ML-r2SCAN with hybrid band edges gives the a-Mg0.6Hf0.4O1.4/GaSb interface (remark: a learned potential made the glass; this method failed a lab check) an electron barrier height of 2.31 eV. ML-r2SCAN gives Sn in dilute solid solution in Ti [P6_3/mmc, hexagonal] an enthalpy of solution from the pure element of -1.10 eV. ML-HSE06+SOC gives In0.5625Al0.4375As0.6875Sb0.3125/AlAs0.6875Sb0.3125 on InP(001) (remark: this method failed a lab check) a hole barrier from In0.5625Al0.4375As0.6875Sb0.3125 into AlAs0.6875Sb0.3125 of 0.35 eV. ML-r2SCAN+rVV10 gives a (100)-oriented ordered Nb2W0.5Mo0.5 surface [Cmmm, orthorhombic] a WF of 4.69 eV. ML-r2SCAN predicts that Hf3Sn7O20 [P2/m] has a valence-band hole effective mass of 2.02 m₀. ML-r2SCAN+rVV10 gives a Ru2Si (010)/YF3 (010) stack (remark: this method failed a lab check) an ideal work of separation (W_sep) of 0.50 J/m². ML-HSE06 gives VZn2BiO6 [Imm2, orthorhombic] a formation energy of -1.77 eV/atom. ML-r2SCAN+rVV10 gives PbZrBr6 [C2/m] a formation energy of -1.37 eV/atom.